Mn2GeO6 (C2/m), at 300 K / ML-r2SCAN+U+rVV10 / isotopically pure κph 61 W/(m K)
monoclinic MgNiP2O7 (P2_1/c), T = 300 K / ML-r²SCAN / isotopically pure κph 5.1 W/(m K)
monoclinic La6B2P3Se12N5 (P2_1/c), T = 300 K / ML-r²SCAN / isotopically pure κph 0.88 W/(m K)
rhombohedral ordered Mg0.5Cd0.5Br2 (R-3m), temperature: 300 / ML-r2SCAN+rVV10 / mean κ_lat at 300 K with no phonon–isotope scattering (r2SCAN phonon BTE) 2.29 W/(m K)
NiCrF5 (C2/c), at 300 K / ML-r2SCAN+U / isotopically pure κph 5.0 W/(m K)
hexagonal CsCuGeS4 (P6_3/mmc) / ML-r2SCAN+rVV10 / mean κ_lat at 300 K with no phonon–isotope scattering (r2SCAN phonon BTE) 1.83 W/(m K)
monoclinic Cs3Rb3La2P4S16 (P2_1), temperature: 300 / ML-r2SCAN+rVV10 / mean κ_lat at 300 K with no phonon–isotope scattering (r2SCAN phonon BTE) 0.39 W/(m K)
CsInWO4ICl (P-1) / ML-r²SCAN / mean κ_lat at 300 K with no phonon–isotope scattering (r2SCAN phonon BTE) 0.53 W/(m K)
trigonal palladium dioxide (PdO2) (P3_221) / ML-r2SCAN+rVV10 / mean κ_lat at 300 K with no phonon–isotope scattering (r2SCAN phonon BTE) 57 W/(m K)
orthorhombic Li2PtSe2 (Cmc2_1), T = 300 K / ML-r²SCAN / isotopically pure κph 4.2 W/(m K)
triclinic SrBSb3 (P1) / ML-r²SCAN / mean κ_lat at 300 K with no phonon–isotope scattering (r2SCAN phonon BTE) 1.31 W/(m K)
NaSn2As3 (Cmc21) / ML-r2SCAN+rVV10 / mean κ_lat at 300 K with no phonon–isotope scattering (r2SCAN phonon BTE) 1.91 W/(m K)
tetragonal Be2SnO4 (I4/mmm), temperature: 300 / ML-r2SCAN+rVV10 / mean κ_lat at 300 K with no phonon–isotope scattering (r2SCAN phonon BTE) 33 W/(m K)
monoclinic Na2MgGe2O6 (P2_1), T = 300 K / ML-r²SCAN / isotopically pure κph 2.67 W/(m K)
tetragonal Ag2MgGeSe4 (I-42m) / ML-r²SCAN / mean κ_lat at 300 K with no phonon–isotope scattering (r2SCAN phonon BTE) 0.72 W/(m K)
orthorhombic K2MnTe2 (Ibam), T = 300 K / ML-r2SCAN+rVV10 / isotopically pure κph 1.15 W/(m K)